A fitted model's guesses for possibly hypothetical materials (not first-principles results):

1. As$_2$InK$_3$O$_8$ (space group C2/m, #12): ML-r²SCAN + SOC conduction spin splitting 0 meV
2. N$_{12}$Nb$_2$Sr$_9$ (space group P$\bar{1}$, #2): ML-r²SCAN + SOC conduction spin splitting 0 meV
3. Cu$_4$H$_6$P$_{10}$ (space group P2$_1$/c, #14): ML-r²SCAN + SOC conduction spin splitting 0 meV
4. CsNiO$_4$P (space group I4/mcm, #140): ML-r²SCAN + SOC conduction spin splitting 0 meV
5. potassium copper tantalum sulfide K$_2$CuTaS$_4$ (space group Fddd, #70): ML-r²SCAN + SOC conduction spin splitting 0 meV
6. NaSi2As3 (space group Cmc21): ML-r²SCAN + SOC conduction spin splitting 1 meV
7. Sr2(TeH)2ClBr (space group P-62c): ML-r²SCAN + SOC conduction spin splitting 0 meV
8. C$_5$H$_6$F$_2$OSe (space group P2, #3): ML-r²SCAN + SOC conduction spin splitting 0 meV
9. CsNb$_6$O$_{20}$RbSr$_4$ (space group P4$_2$/mmc, #131): ML-r²SCAN + SOC conduction spin splitting 0 meV
10. francium lanthanum gallium selenide Fr$_3$La$_2$GaSe$_6$ (space group C2/c, #15): ML-r²SCAN + SOC conduction spin splitting 0 meV
11. copper silver vanadium oxide CuAg$_2$V$_4$O$_{12}$ (space group P4/nbm, #125): ML-r²SCAN + SOC conduction spin splitting 0 meV
12. MgO$_6$Ra$_2$Se (space group Fm$\bar{3}$m, #225): ML-r²SCAN + SOC conduction spin splitting 0 meV
13. Ag$_3$Ba$_3$Nb$_2$Se$_{12}$Tl$_3$ (space group P2, #3): ML-r²SCAN + SOC conduction spin splitting 8 meV
14. Ag$_2$In$_2$STe$_3$ (space group C2, #5): ML-r²SCAN + SOC conduction spin splitting 12 meV
15. cesium potassium copper arsenide CsK$_2$Cu$_3$As$_2$ (space group R$\bar{3}$m, #166): ML-r²SCAN + SOC conduction spin splitting 0 meV
16. C$_9$H$_{18}$Cl$_4$N$_3$Pt$_2$P$_3$ (space group P$\bar{1}$, #2): ML-r²SCAN + SOC conduction spin splitting 0 meV